Calculated results with some random noise added

When a complex of Si replacing Hf and Y replacing Hf in monoclinic HfO2 is calculated with approximate HSE (remark: the host may rearrange around Si_Hf–Y_Hf(+1)), the ε(+/0) − Ev is 0.68 eV.